Estimates for ideal, clean interfaces

ScAlN2(110) (Pmc2_1) [wurtzite (10-10)] deposited on Ba3P14(010) (P2_1/c); ML-r²SCAN+rVV10; ideal work of separation (W_sep): 0.9 J/m2
CoGe(100) (C2/m) deposited on Hf(0001) (P6_3/mmc); ML-r²SCAN+rVV10; ideal work of separation (W_sep): 4.3 J/m2
I4/mmm TiAl3(112) on Pbca HfO2(010); ML-r²SCAN+rVV10 (remark: this method failed a lab check: work of separation); ideal work of separation (W_sep): 2.1 J/m2
Bi2MgO6(110) (P4_2/mnm) deposited on Sr2Nb2O7(010) (Cmc2_1); ML-r²SCAN+rVV10; ideal work of separation (W_sep): 0.8 J/m2
MoO3(100) (Pnma) deposited on Th2N2Te(103) (I4/mmm); ML-r²SCAN+rVV10; ideal work of separation (W_sep): 1 J/m2
CaNb2O6(010) (Pbcn) deposited on KI(100) (Fm-3m); ML-r²SCAN+rVV10; ideal work of separation (W_sep): 0.4 J/m2
Co(100) (Fm-3m) deposited on PbF2(111) (Fm-3m); ML-r²SCAN+rVV10 (remark: this method failed a lab check: work of separation); ideal work of separation (W_sep): 0.8 J/m2
YIr2(100) (Fd-3m) deposited on LiBr(110) (Fm-3m); ML-r²SCAN+rVV10 (remark: this method failed a lab check: work of separation); ideal work of separation (W_sep): 0.8 J/m2
V3Sn(100) (Pm-3n) deposited on NiSi(001) (Pnma); ML-r²SCAN+rVV10; ideal work of separation (W_sep): 3.7 J/m2
P4/mmm FeNi(100) on Pnma GdAlO3(100); ML-r²SCAN+rVV10 (remark: this method failed a lab check: work of separation); ideal work of separation (W_sep): 2 J/m2
Pm-3m TiIr3(111) on Fm-3m PbTe(111); ML-r²SCAN+rVV10 (remark: this method failed a lab check: work of separation); ideal work of separation (W_sep): 1.8 J/m2
Nb5Ge3(110) (I4/mcm) deposited on InNbO4(010) (P2/c); ML-r²SCAN+rVV10 (remark: this method failed a lab check: work of separation); ideal work of separation (W_sep): 2.6 J/m2
Ti-terminated CaTiO3(010) covered by Rh(001); ML-r²SCAN+rVV10 (remark: this method failed a lab check: a work of adhesion's change between two substrates); separation work: 1.9 J/m2
Fm-3m ErSb(100) on P3121 IrGe4(10-11); ML-r²SCAN+rVV10; ideal work of separation (W_sep): 1.5 J/m2
Mg-terminated KMgF3(001) covered by Li(110); ML-r²SCAN+rVV10 (remark: this method failed a lab check: a work of adhesion's change between two substrates); separation work: 0.6 J/m2
TaSi2(10-10) (P6_422) deposited on CoGa(110) (Pm-3m); ML-r²SCAN+rVV10; ideal work of separation (W_sep): 3.2 J/m2
HoRh(100) (Pm-3m) deposited on MgSe2(100) (Pa-3); ML-r²SCAN+rVV10 (remark: this method failed a lab check: work of separation); ideal work of separation (W_sep): 2.9 J/m2
WC(10-10) (P-6m2) deposited on Ba2ZnO3(001) (C2/c); ML-r²SCAN+rVV10 (remark: this method failed a lab check: work of separation); ideal work of separation (W_sep): 1.4 J/m2
LaZn5(0001) (P6/mmm) deposited on VRh3(110) (Pm-3m); ML-r²SCAN+rVV10; ideal work of separation (W_sep): 3.9 J/m2
SrNb4O6(001) (P4/mmm) deposited on TiRe(100) (Pm-3m); ML-r²SCAN+rVV10; ideal work of separation (W_sep): 2 J/m2
R-3m Pt2Te3(0001) on Cmc21 Cs2S3(110); ML-r²SCAN+rVV10 (remark: this method failed a lab check: work of separation); ideal work of separation (W_sep): 0.2 J/m2
Ta5Ge3(110) (I4/mcm) deposited on SrMoO4(112) (I4_1/a); ML-r²SCAN+rVV10 (remark: this method failed a lab check: work of separation); ideal work of separation (W_sep): 1.7 J/m2
LaInO3(100) (Pnma) deposited on NbFeSb(110) (F-43m); ML-r²SCAN+rVV10; ideal work of separation (W_sep): 2.3 J/m2
Pd(110) (Fm-3m) deposited on Ir3Si(110) (I4/mcm); ML-r²SCAN+rVV10; ideal work of separation (W_sep): 4.4 J/m2